Estimates for ideal, clean interfaces

Ir(111) on Zr-ended ZrB2(0001) (aluminium diboride structure) was studied in surrogate r2SCAN+rVV10 (remark: this method has passed no lab check, and failed one on pairs that react), where its work of separation equals 5.9 J/m².
Within surrogate r2SCAN+rVV10, Cmcm ZrSi2(010) on C2/m Sr2Ru3O10(10-1) is found to have a work of separation of 4.8 J/m².
Within surrogate r2SCAN+rVV10, I4/mmm Sr4P2O(101) on P212121 BaSiO3(001) is found to have a work of separation of 0.8 J/m².
Within surrogate r2SCAN+rVV10, cubic SrHg(100) on cubic Pd₃Sn(100) is found to have a work of separation of 2.8 J/m².
Within surrogate r2SCAN+rVV10, hexagonal Lu(0001) on rhombohedral B₆P(0001) (remark: this method failed a lab check: work of separation) is found to have a work of separation of 3.9 J/m².
cubic Pd₃Sn(111) on TaN(112̄0) (P6̄m2) was studied in surrogate r2SCAN+rVV10, where its work of separation equals 3.2 J/m².
cubic Rh₂P(110) on tetragonal Cu₂ZnSnSe₄(100) was studied in surrogate r2SCAN+rVV10 (remark: this method failed a lab check: work of separation), where its work of separation equals 1.7 J/m².
P6/mmm ScB2(0001) on Fd-3m Ge(111) was studied in surrogate r2SCAN+rVV10 (remark: this method failed a lab check: work of separation), where its work of separation equals 2.9 J/m².
Within surrogate r2SCAN+rVV10, cubic TbHg(110) on hexagonal Lu(101̄0) is found to have a work of separation of 2.4 J/m².
Within surrogate r2SCAN+rVV10, orthorhombic CuSe₂(010) on monoclinic MoO₂(010) is found to have a work of separation of 0.3 J/m².
Within surrogate r2SCAN+rVV10, Fd-3m LiZn(100) on I4/mmm In(110) is found to have a work of separation of 1.5 J/m².
hexagonal BaAgP(0001) on tetragonal ZnF₂(100) was studied in surrogate r2SCAN+rVV10, where its work of separation equals 0.6 J/m².
tetragonal MnPt(001) on tetragonal HfO₂(001) was studied in surrogate r2SCAN+rVV10 (remark: this method failed a lab check: work of separation), where its work of separation equals 1.6 J/m².
Within surrogate r2SCAN+rVV10, Pm-3m PrHg(110) on Pnma IrGe(001) is found to have a work of separation of 2.6 J/m².
Within surrogate r2SCAN+rVV10, R-3m KPrTe2(10-14) on P-4m2 InGaP2(100) [zincblende (110)] is found to have a work of separation of 0.4 J/m².
Within surrogate r2SCAN+rVV10, a Mg(0001)/VC(001) (rock salt structure) stack (remark: this method has passed no lab check, and failed one on pairs that react) is found to have a work of separation of 1.9 J/m².
Fm-3m Al(100) on Pm-3m VRh3(100) was studied in surrogate r2SCAN+rVV10, where its work of separation equals 5.2 J/m².
Im-3m W(110) on P21/m Bi2In4S9(001) was studied in surrogate r2SCAN+rVV10 (remark: this method failed a lab check: work of separation), where its work of separation equals 2.6 J/m².
a CuZn(110)/Nb₂O₅(111) (B-type pentoxide structure) stack was studied in surrogate r2SCAN+rVV10 (remark: this method failed a lab check: a work of adhesion's change between two substrates), where its work of separation equals 0.7 J/m².
Within surrogate r2SCAN+rVV10, cubic PbS(110) on tetragonal RuIn₃(101) is found to have a work of separation of 1.1 J/m².
Within surrogate r2SCAN+rVV10, a Sr(111)/TiO2-terminated BaTiO₃(001) (cubic perovskite structure) stack (remark: this method failed a lab check: a work of adhesion's change between two substrates) is found to have a work of separation of 2.3 J/m².
cubic LaMg₃(111) on rhombohedral LiPb(101̄1) was studied in surrogate r2SCAN+rVV10, where its work of separation equals 1.6 J/m².
cubic Nb₃Sn(110) on orthorhombic V₂B₃(010) was studied in surrogate r2SCAN+rVV10, where its work of separation equals 5.1 J/m².
cubic LaB₆(111) on tetragonal Ba₂ZrO₄(001) was studied in surrogate r2SCAN+rVV10 (remark: this method failed a lab check: work of separation), where its work of separation equals 0.8 J/m².